Estimated by a model fitted to DFT

Formula, Symmetry, System, Theory, Result
HfO2, Pca21, "Si on Hf's site next to interstitial vanadium (V, which isn't a vacancy)", ML-estimated hybrid DFT (HSE06), "E_bind (neutral pair from neutral constituents, positive means attraction) 1.26 eV"
monoclinic Ga2O3, -, C(O)-B(Ga) associate, ML-estimated hybrid DFT (HSE06), "E_bind ((B(Ga)-C(O))^{••} from B(Ga)^{×} + C(O)^{••}, positive means attraction) 1.42 eV"
C-type Sc2O3, -, Cl(O)-Al(Sc) associate, surrogate hybrid DFT (HSE06), "E_bind ((Al(Sc)-Cl(O))^{•} from Al(Sc)^{×} + Cl(O)^{•}, positive means attraction) 1.01 eV"
zinc-blende SiGe, F-43m, "Zn on Ge's site next to a vacancy of Ge, an ordered alloy", ML-hybrid DFT (HSE06), "E_bind ((Zn(Ge)-V(Ge))′′ from Zn(Ge)′′ + V(Ge)^{×}, positive means attraction) 0.55 eV"